Calculated results with some random noise added

With approximate HSE06, we obtain for the N_O-Y_Hf pair in HfZrO4 (space group Pc) (an ordered alloy) a binding energy (attraction positive) for N_O(+1) + Y_Hf(-1) → N_O–Y_Hf(0) of 0 eV. Calculations on the V_Mo-H_i complex in molybdenite (MoS2) (space group P63/mmc) with approximate HSE06 yield a binding energy of the pair in charge state -2 of 2.03 eV. Calculations on C on Si's site next to Ge on Si's site in alpha-quartz SiO2 (space group P3221) with approximate HSE06 (remark: the host may rearrange around C_Si–Ge_Si(-2); some electrons of C_Si(-2) may be the host's own; the host may rearrange around C_Si(-2)) yield a pair binding energy for a Fermi level at the conduction band's bottom of 1.83 eV. With approximate HSE06, we obtain for a vacancy left by a missing O atom as a nearest neighbour of a single In vacancy in InGaZnO4 (space group P2/m) (an ordered alloy) (remark: the host may rearrange around v_In–v_O(+2); a lower state of v_In–v_O(+2) may be missing; the host may rearrange around v_In(0)) a complex binding energy with E_F at the valence band's top of 1.01 eV. With approximate HSE06, we obtain for a nearest-neighbor pair of substitutional Nb on the Ti sublattice and Al in place of one Ti atom in rutile TiO2 (remark: sensitive to the host's soft mode) a binding energy (attraction positive) for Al_Ti(-1) + Nb_Ti(+1) → Al_Ti–Nb_Ti(0) of 0.03 eV. Calculations on the nearest-neighbour configuration of a single H interstitial and a vacant O site in rhombohedral LaAlO3 with approximate HSE06 (remark: the atom fills the vacancy) yield a binding energy (positive if they attract) (between neutral defects) of 3.6 eV. With approximate HSE06, we obtain for the Bi-on-Si substitution and Bi on the Si sublattice side by side in Si-I a binding energy when E_F lies at the conduction band's bottom of 0.47 eV. Calculations on a complex of N on the O sublattice and the Sn-on-Hf substitution at nearest-neighbour separation in m-HfO2 with approximate HSE06 (remark: the host may rearrange around N_O–Sn_Hf(+5); N_O(+5) may not be converged) yield a stabilization energy of the pair in N_O(+5) + Sn_Hf(0) → N_O–Sn_Hf(+5) of 0.62 eV. With approximate HSE06, we obtain for the nearest-neighbour pair of an empty O lattice site and Li substituting for Be in wurtzite BeO (space group P63mc) a complex binding energy for total charge +1 of 2.11 eV. Calculations on a single Ca atom replacing Al and a vacancy on the Al sublattice side by side in wurtzite AlN with approximate HSE06 (remark: the host may rearrange around Ca_Al–v_Al(0); Ca_Al–v_Al can rearrange into a lower defect; v_Al can rearrange into a lower defect) yield a complex binding energy, Ca_Al(0) + v_Al(0) → Ca_Al–v_Al(0) of 1.56 eV. With approximate HSE06, we obtain for Ga on Si's site next to interstitial C in 4H-SiC a neutral complex dissociation energy of 1.99 eV. Calculations on N on P's site next to Si on In's site in zinc-blende InP with approximate HSE06 yield a defect-pair binding energy for N_P(0) + Si_In(+1) → N_P–Si_In(+1) of 0.16 eV. Calculations on Mg on the Si sublattice immediately neighbouring the Ti_Si substitutional defect in beta-Si3N4 with approximate HSE06 yield a binding energy in the neutral charge state of 0.29 eV. With approximate HSE06, we obtain for the La_Zr-Ti_Zr pair in monoclinic ZrO2 (space group P21/c) a binding energy (attraction positive) for La_Zr(-1) + Ti_Zr(-1) → La_Zr–Ti_Zr(-2) of -0.34 eV. With approximate HSE06, we obtain for a nearest-neighbor pair of a Zr_Ga substitution and a Si_Ga substitution in β-Ga2O3 a binding energy (positive if they attract) (Fermi level at the host's own trapped hole's level) of -0.34 eV. Calculations on In at a site normally held by Zn in the first coordination shell of a vacant O site in wurtzite ZnO with approximate HSE06 yield a neutral complex dissociation energy of 0.29 eV. With approximate HSE06, we obtain for P on Ge's site next to a vacancy of Ge in SiGe, ordered as zinc blende (the real alloy is random) (remark: P_Ge–v_Ge(+1) can rearrange into a lower defect; P_Ge–v_Ge can rearrange into a lower defect; v_Ge(0) can rearrange into a lower defect) a binding energy when E_F lies at the valence band's top of 0.59 eV. With approximate HSE06, we obtain for a nearest-neighbor pair of Mg on the C site and As on the C site in diamond a binding energy (positive if they attract) (Fermi level at the valence band's top) of 1.49 eV. With approximate HSE06, we obtain for Ga on As's site next to interstitial H in zinc-blende GaAs a binding energy (positive if they attract) (Ga_As(0) + H_i(+1) → Ga_As–H_i(+1)) of 1.24 eV. With approximate HSE06, we obtain for the 1NN complex of a vacant Al site with a single Be atom replacing Al in zinc-blende AlAs (remark: Be_Al–v_Al can rearrange into a lower defect; v_Al can rearrange into a lower defect) a binding energy of the pair in charge state -3 of 0.03 eV. With approximate HSE06, we obtain for Na occupying one Ca site in the first coordination shell of the F_i defect in CaF2 (space group Fm-3m) a binding energy (attraction positive) for Na_Ca(-1) + F_i(-1) → Na_Ca–F_i(-2) of -0.52 eV. With approximate HSE06, we obtain for Sr replacing a La atom beside Sr replacing a La atom in hexagonal La2O3 an equilibrium binding energy at mid-gap of -0.04 eV. Calculations on the Ca_Ga-V_N complex in wurtzite GaN (space group P63mc) with approximate HSE06 yield a binding energy, neutral complex from neutral partners of 3.8 eV. Calculations on Si substituting for Y paired with Si at an Y site in cubic Y2O3 with approximate HSE06 (remark: the host may rearrange around Si_Y–Si_Y(0)) yield an energy released by the reaction Si_Y(-1) + Si_Y(+1) → Si_Y–Si_Y(0) of 1.05 eV. Calculations on C on the N site next to a vacant B site in cubic BN with approximate HSE06 (remark: C_N–v_B(+1) can rearrange into a lower defect; C_N–v_B can rearrange into a lower defect) yield an energy lowering upon pairing, C_N(+1) + v_B(0) → C_N–v_B(+1) of 2.3 eV. Calculations on La on Sr's site next to La on Sr's site in tetragonal SrTiO3 (space group I4/mcm) with approximate HSE06 (remark: sensitive to the host's soft mode; the perfect host can distort, which the reference lacks) yield a neutral-state association energy of -0.23 eV. Calculations on the Ga_Al-H_i complex in θ-Al2O3 with approximate HSE06 yield a binding energy, neutral complex from neutral partners of -0.42 eV.